Estimates for ideal, clean interfaces

CoPt(001) [P4/mmm] deposited on FeSi(100) [P213] | ML-r2SCAN+rVV10 (remark: this method failed a lab check: work of separation) | separation work 4.16 J/m²
TiSb2(110) [I4/mcm] deposited on PdSb2(100) [Pa-3] | ML-r2SCAN+rVV10 | separation work 1.42 J/m²
Fm-3m PrH2(110) on R-3m As(0001) | ML-r2SCAN+rVV10 | separation work 1.01 J/m²
Fm-3m TbAs(100) on P-6m2 ZrTe(10-10) | ML-r2SCAN+rVV10 | separation work 0.47 J/m²
Na(110) [Im-3m] deposited on NbN(10-11) [P-6m2] | ML-r2SCAN+rVV10 | separation work 1.14 J/m²
PbTiO3(210) [P4mm] deposited on Ca2GeO4(100) [Pnma] | ML-r2SCAN+rVV10 | separation work 1.41 J/m²
Pm-3n Nb3Au(110) on Fd-3m HfMo2(100) | ML-r2SCAN+rVV10 | separation work 5.01 J/m²
Ti4O5(001) [I4/m] deposited on TlBr(110) [Pm-3m] | ML-r2SCAN+rVV10 (remark: this method failed a lab check: work of separation) | separation work 0.8 J/m²
TiN(100) [Fm-3m] deposited on Ti4O5(100) [I4/m] | ML-r2SCAN+rVV10 | separation work 2.28 J/m²
Mo2N(001) [I41/amd] deposited on InTe(110) [Fm-3m] | ML-r2SCAN+rVV10 | separation work 1.97 J/m²
BaAg2(112) [Imma] deposited on PrMg2(100) [Fd-3m] | ML-r2SCAN+rVV10 | separation work 1.54 J/m²
Fe(110) [Im-3m] deposited on CdGeAs2(110) [I-42d] | ML-r2SCAN+rVV10 (remark: this method failed a lab check: work of separation) | separation work 2.46 J/m²
P6222 NbGe2(0001) on Fm-3m SrCl2(111) | ML-r2SCAN+rVV10 (remark: this method failed a lab check: work of separation) | separation work 1.05 J/m²
Ru(0001) [P63/mmc] deposited on YCuS2(001) [Pnma] | ML-r2SCAN+rVV10 (remark: this method failed a lab check: work of separation) | separation work 1.09 J/m²
LaS(100) [Fm-3m] deposited on CuGaTe2(110) [I-42d] | ML-r2SCAN+rVV10 (remark: this method failed a lab check: work of separation) | separation work 1.14 J/m²
Al(100) [Fm-3m] deposited on Ni(111) [Fm-3m] | ML-r2SCAN+rVV10 | separation work 4.11 J/m²
Mg(0001) [P63/mmc] deposited on BiOBr(001) [P4/nmm] | ML-r2SCAN+rVV10 (remark: this method failed a lab check: work of separation) | separation work 0.26 J/m²
P63/mmc Ti2AlN(0001) on C2/m In2Ge2O7(110) | ML-r2SCAN+rVV10 (remark: this method failed a lab check: work of separation) | separation work 4.25 J/m²
Nb3Au(100) [Pm-3n] deposited on Ni(100) [Fm-3m] | ML-r2SCAN+rVV10 | separation work 4.19 J/m²
IrO2(101) [P42/mnm] deposited on TaB(001) [Cmcm] | ML-r2SCAN+rVV10 | separation work 4.31 J/m²
CuPd(110)/YB-terminated aluminium diboride-structured YB2(11−21) stack | ML-r2SCAN+rVV10 (remark: this method has passed no lab check, and failed one on pairs that react) | ideal work of separation (W_sep) 3.57 J/m²
P4/mmm NbRu(101) on C2/m TiO(001) | ML-r2SCAN+rVV10 | separation work 3.16 J/m²
Ti2N(110) [P42/mnm] deposited on SnSe2(0001) [P-3m1] | ML-r2SCAN+rVV10 (remark: this method failed a lab check: work of separation) | separation work 4.1 J/m²
Co2Si(101) [Pnma] deposited on Ag2BaSnSe4(010) [I222] | ML-r2SCAN+rVV10 (remark: this method failed a lab check: work of separation) | separation work 2.09 J/m²